{"formula": "hexagonal NiSb(10-11)/cubic AlP(111)A contact", "xc": "ML-r2SCAN+rVV10 with HSE06 band edges", "remark": "this method failed a lab check", "n-type Schottky barrier [eV]": 0.88}
{"formula": "BaCuSi2P3", "sg": "P21/m", "case": "Bi on P's site, in the growth that favours it most", "xc": "ML-r2SCAN with HSE06 band edges", "remark": "further charges may be stable", "formation energy with the Fermi level at midgap [eV]": 1.26}
{"formula": "crystalline W3Ti in contact with Al2O3, with 2 interfacial O atoms per nm²", "xc": "ML-r2SCAN", "remark": "a learned potential made the glass", "unrelaxed W_ad [J/m2]": 2.49}
{"formula": "C11H17NO9Zn", "sg": "P1, #1", "xc": "ML-PBEsol+U", "static k value": 4.54}
{"formula": "Mg(0001) in contact with rutile-structured SiO2(100)", "xc": "ML-r2SCAN+rVV10", "remark": "this method failed a lab check", "interfacial work of separation [J/m2]": 0.23}
{"formula": "amorphous SiO2/HfO2 with an oxide layer of 75% Pa and 25% Rb", "xc": "ML-r2SCAN", "remark": "a learned potential made the glass; this method failed a lab check; the HfO2 is largely crystalline", "shift in threshold voltage [V]": -0.600}
{"formula": "CZTSe (Cu2ZnSnSe4)", "sg": "I-4, #82", "case": "neutral Se vacancy (V(Se)), Se-rich chemical potentials", "xc": "ML-r2SCAN", "formation enthalpy [eV]": 1.99}
{"formula": "tetragonal CuGaS2(103) grown on tetragonal Bi2O2Se(103)", "xc": "ML-r2SCAN+rVV10 with HSE06 band edges", "valence-band offset (CuGaS2 minus Bi2O2Se) [eV]": 0.50}
{"formula": "Mg3B2N4", "sg": "Pnnm", "case": "interstitial Mg", "xc": "ML-HSE06", "remark": "further charges may be stable", "E(+/0) - E_VBM [eV]": 3.54}
{"formula": "Al0.125Ga0.875As0.875Sb0.125/AlSb, strained to InP (001)", "xc": "ML-HSE06 + spin-orbit coupling", "remark": "this method failed a lab check", "conduction-band offset (AlSb minus Al0.125Ga0.875As0.875Sb0.125) [eV]": 0.52}
{"formula": "CdCOTa2H4Cl2", "sg": "P-1, #2", "xc": "ML-r2SCAN and r2SCAN+rVV10", "static k value": 9.7}
{"formula": "In0.3125Al0.3125Ga0.375P/Zn0.375Cd0.625S0.9375Se0.0625, strained to GaAs (110)", "xc": "ML-HSE06 + spin-orbit coupling", "remark": "this method failed a lab check", "conduction-band offset (Zn0.375Cd0.625S0.9375Se0.0625 minus In0.3125Al0.3125Ga0.375P) [eV]": -0.63}
{"formula": "La3BiAsO", "sg": "P2_1/m, #11", "case": "(10-1) surface", "xc": "ML-r2SCAN+rVV10", "γ_surf [J/m2]": 0.77}
{"formula": "hexagonal La(0001)/cubic GaSb(110) contact", "xc": "ML-r2SCAN+rVV10 with HSE06 band edges", "remark": "this method failed a lab check", "n-type Schottky barrier [eV]": 0.43}
{"formula": "Cu5NCl8", "sg": "P2_1/m, #11", "xc": "ML-r2SCAN", "plasma frequency ω_p [eV]": 0.88}
{"formula": "Ni(111) on Ta-ended TaB2(0001) (aluminium diboride structure)", "xc": "ML-r2SCAN+rVV10", "remark": "this method failed a lab check", "interfacial work of separation [J/m2]": 5.60}
{"formula": "Li2PdRhF8", "sg": "Cmmm, #65", "xc": "ML-r2SCAN", "estimated E_gap [eV]": 0.46}
{"formula": "BaCH4", "sg": "Pnma, #62", "case": "Al on the C site (Al(C))", "xc": "ML-HSE06", "remark": "further charges may be stable", "E(0/-) - E_VBM [eV]": 2.37}
{"formula": "amorphous Al0.5Pr0.5O1.29N0.14 on SiGe", "xc": "ML-r2SCAN with hybrid band edges", "remark": "a learned potential made the glass; this method failed a lab check; 4f levels left out", "electron injection barrier [eV]": 2.09}
{"formula": "CsRb3Y4S8", "sg": "P1", "xc": "ML-r2SCAN+rVV10", "estimated E_gap [eV]": 2.55}
{"formula": "tetragonal BaTe3(100) grown on cubic Sn(111)", "xc": "ML-r2SCAN+rVV10 with HSE06 band edges", "valence-band offset (BaTe3 minus Sn) [eV]": -0.92}
{"formula": "BeCo in contact with HfSiO4, with 2 interfacial O atoms per nm²", "xc": "ML-r2SCAN", "remark": "a learned potential made the glass; this method failed a lab check", "EWF [eV]": 4.39}
{"formula": "BaHf0.5Ge0.5O3/Sr0.5Ca0.5Zr0.25Sn0.75O3 on Ba0.5Pb0.5Sn0.5Ti0.5O3(001)", "xc": "an ML model of a dielectric-dependent hybrid + spin-orbit coupling", "remark": "this method failed a lab check", "conduction-band offset (Sr0.5Ca0.5Zr0.25Sn0.75O3 minus BaHf0.5Ge0.5O3) [eV]": -1.26}
{"formula": "Mg6V2Ga6Bi2O23", "sg": "P21/c", "xc": "ML-r2SCAN", "m_h* [m₀]": 6.4}
{"formula": "Cu3Au(111) on Mo-ended Mo2B(001) (CuAl2 structure)", "xc": "ML-r2SCAN+rVV10", "remark": "this method failed a lab check", "interfacial work of separation [J/m2]": 3.91}
{"formula": "RbErHgTe3", "sg": "Cmcm, #63", "case": "Hg-on-Er antisite defect (Hg(Er))", "xc": "ML-HSE06", "remark": "further charges may be stable; 4f levels left out", "E(+/0) - E_VBM [eV]": 0.12}
{"formula": "Gd2Pd2Si", "sg": "P4/mbm, #127", "case": "(201) surface", "xc": "ML-r2SCAN", "adsorption energy E_ads of H at the r2SCAN level [eV]": -0.67}
{"formula": "bilayer Nb2GeTe4", "xc": "ML-r2SCAN+rVV10", "remark": "this method failed a lab check", "work of adhesion [J/m2]": 0.328}
{"formula": "amorphous Ge–Al–Mg–O–N (24.9 at.% Ge, 9.2 at.% Al, 4.2 at.% Mg, 49.3 at.% O and 12.3 at.% N)", "xc": "ML-r2SCAN", "remark": "a learned potential made the glass", "estimated bandgap with tail states [eV]": 2.91}
{"formula": "interface between TiNi2Ga and BeTe(001)", "xc": "ML-r2SCAN with HSE06 band edges", "remark": "this method failed a lab check", "n-type Schottky barrier [eV]": 1.83}
{"formula": "interface between Au5Sn and InGaAs2(001)", "xc": "ML-r2SCAN with HSE06 band edges", "remark": "this method failed a lab check", "n-type Schottky barrier [eV]": 0.07}
{"formula": "CuBe2AlTe4", "sg": "I-42m, #121", "case": "Mg interstitial (Mg(i))", "xc": "an ML model of the study of a defect (r2SCAN, against HSE06's band edges)", "remark": "further charges may be stable", "ΔH_f of the defect at E_F = E_VBM + E_g/2 in its most favorable growth limit [eV]": 3.49}